Sc2CaO5 (Pbca) by ML-r2SCAN shifted to the HSE06 gap => refractive index at 589 nm 2.0
Na3SrCd2Cl9 (P-6) by ML-r2SCAN+rVV10 shifted to the HSE06 gap => refractive index at 589 nm (along c) 1.7
β-Mo2N(001) deposited on fcc Cu(100) by ML-r2SCAN+rVV10 => contact potential -0.9 eV
Bi2TeSe6 (Pmm2) by ML-r2SCAN+rVV10 and r2SCAN => strongest infrared line 77 cm-1
CaGeN (R-3m) by ML-r2SCAN => interband ε2 (5 eV) 6.6
Al2MoO6 (P42/mnm), substitutional N impurity at the O site, in the growth regime where the defect forms most readily by ML-r2SCAN with HSE06 band edges (remark: further charges may be stable) => formation energy with Fermi level at valence band top (charge -1) 5.0 eV
Pt3Ni3Te8 (R-3m) by ML-r2SCAN+rVV10 => cohesive energy with spin-orbit coupling 3.8 eV/atom
C10H13FO (P21) by ML-HSE06 => predicted least direct gap 5.2 eV